orthorhombic TaSeTe₂ [Pnma] / ML-r²SCAN / density of electronic states at ε_F 0.34 per eV per atom
tetragonal BaCaSc₂Sb₂ [I4₁/amd] / ML-r2SCAN+rVV10 / density of electronic states at ε_F 0.63 per eV per atom